tetragonal La$_{3}$Nb$_{2}$P$_{2}$N$_{4}$ [I4/mmm] was studied in ML-r²SCAN, where its imaginary part of the dielectric constant due to interband transitions at 1 eV equals 1.9.
triclinic La$_{6}$NbGa$_{9}$CoNi$_{13}$Ge$_{4}$ [P1] was studied in ML-r²SCAN, where its imaginary part of the dielectric constant due to interband transitions at 1 eV equals 38.
Within ML-r²SCAN, orthorhombic ZnRh$_{2}$Ga$_{5}$ [Immm] is found to have an imaginary part of the dielectric constant due to interband transitions at 1 eV of 36.
ScHfMo2C3 [Cm] was studied in ML-r²SCAN, where its imaginary part of the dielectric constant due to interband transitions at 1 eV equals 28.
Within ML-r²SCAN, tetragonal Y$_{3}$ScLi$_{4}$ [P4/mmm] is found to have an imaginary part of the dielectric constant due to interband transitions at 1 eV of 25.
tetragonal Mn$_{2}$AlSi [P4/mmm] was studied in ML-r²SCAN, where its imaginary part of the dielectric constant due to interband transitions at 1 eV equals 26.
Within ML-r²SCAN, orthorhombic HfY$_{2}$Ni [Cmcm] is found to have an imaginary part of the dielectric constant due to interband transitions at 1 eV of 33.
Within ML-r²SCAN, CaNiZn2 [Cmcm] is found to have an imaginary part of the dielectric constant due to interband transitions at 1 eV of 31.